{"compound": "SiSeTe", "space_group": "P2_1/c", "system": "phosphorus substituting for silicon (P_Si)", "method": "ML-DD-RSH-CAM", "remark": "further charges may be stable", "E(0/−) - E_VBM [eV]": 1.67}
{"compound": "MgCdTeS", "space_group": "P3m1", "system": "(11-20) face", "method": "ML-r²SCAN+rVV10", "IP [eV]": 5.66}
{"compound": "Y2Ta3Mn2AlN12", "space_group": "C2/m", "method": "ML-r²SCAN", "enthalpy of formation [eV per atom]": -1.11}
{"compound": "NbMo3O11", "space_group": "R3m", "method": "ML-HSE", "predicted VBM–CBM gap [eV]": 0.06}
{"compound": "Cs4CdCl6", "space_group": "P312", "method": "ML-r²SCAN+rVV10", "hole effective mass [m0]": 13.0}
{"compound": "Ga2RuOS2", "space_group": "Pbcm", "system": "migration of the ruthenium vacancy, ion charge: 2, path: the easiest", "method": "ML-HSE06 on a learned potential's paths", "activation energy for migration [eV]": 2.13}
{"compound": "Ca3CoAl4O10", "space_group": "Pca2_1", "system": "(1 1 0) face", "method": "ML-r²SCAN+U+rVV10", "IP [eV]": 4.55}
{"compound": "amorphous Hf0.46Zr0.45Ba0.09OxNy (N/(N+O) = 0.25)", "method": "ML-r²SCAN+rVV10", "remark": "a learned potential made the glass", "formation energy per atom [eV per atom]": -3.14}
{"compound": "amorphous As35Ge21Ti44", "method": "ML-r²SCAN+rVV10", "remark": "a learned potential made the glass", "formation energy per atom [eV per atom]": -0.53}
{"compound": "SbP4", "space_group": "C2/c", "method": "ML-r²SCAN", "average linear thermal expansion coefficient at room temperature [ppm/°C]": 10.9}
{"compound": "Fe2Ga3", "space_group": "I4/mmm", "system": "neutral iron vacancy (V_Fe), Fe-rich regime", "method": "ML-r²SCAN", "formation energy [eV]": 0.29}
{"compound": "In0.3125Ga0.6875As0.75Sb0.25/In0.25Al0.5625Ga0.1875As0.375Sb0.625 heterojunction on In0.875Al0.125As(001)", "method": "ML-HSE06 + spin-orbit coupling", "remark": "this method failed a lab check", "valence band offset ΔEv (positive if lower in the second layer) [eV]": 0.11}
{"compound": "amorphous As23Ge38Se29Te10", "method": "ML-r²SCAN+D3", "remark": "a learned potential made the glass", "formation energy per atom [eV per atom]": -0.01}
{"compound": "Er2MnTe4", "space_group": "Fd-3m", "system": "temp. 300 K", "method": "ML-r²SCAN+rVV10", "phonon thermal conductivity of the isotopically pure crystal [W m-1 K-1]": 2.97}
{"compound": "TiSe2 contact to ML WS2", "method": "ML-r²SCAN+rVV10 with HSE06 band edges", "remark": "this method failed a lab check", "φBn [eV]": 1.60}
{"compound": "LaHg2Bi", "space_group": "P4/mmm", "method": "ML-r²SCAN+rVV10", "rigidity modulus [GPa]": 23.0}
{"compound": "Al0.6875Ga0.3125P0.8125Sb0.1875/HgMgS (Hg content 12.5%) heterojunction on Ge(110)", "method": "ML-HSE06 + spin-orbit coupling", "remark": "this method failed a lab check", "valence band offset ΔEv (positive if lower in the second layer) [eV]": 1.97}
{"compound": "Ga8GeAs6Te", "space_group": "F-43m", "system": "at 300 K", "method": "ML-r²SCAN", "phonon thermal conductivity of the isotopically pure crystal [W m-1 K-1]": 20.4}
{"compound": "triclinic bismuth tantalate", "system": "sulfur interstitial (S_i)", "method": "an ML model of the study of a defect (r²SCAN, against HSE06's band edges)", "remark": "further charges may be stable", "defect formation energy for a midgap Fermi level, minimized over the allowed atomic chemical potentials [eV]": 3.00}
{"compound": "Sb (0001) on a ZrO2 (111) (baddeleyite structure) substrate", "method": "ML-r²SCAN+rVV10 with HSE06 band edges", "φBn [eV]": 1.63}
{"compound": "Pt3Rh/HfSiO4 gate stack", "method": "ML-r²SCAN", "remark": "a learned potential made the glass; this method failed a lab check", "WF_eff [eV]": 5.39}
{"compound": "Ru7Rh5", "space_group": "Cmmm", "system": "(0 2 1) face", "method": "an ML model of the study of adsorption in HSE06 (starting from r²SCAN's structures)", "HSE06 ΔE_ads(H) [eV]": -0.81}
{"compound": "TiAl3 on ZnS(110)", "method": "ML-r²SCAN with HSE06 band edges", "remark": "this method failed a lab check", "φBn [eV]": 1.10}
{"compound": "CuSe (copper(II) selenide)", "space_group": "P6_3mc", "method": "ML-HSE", "predicted VBM–CBM gap [eV]": 0.00}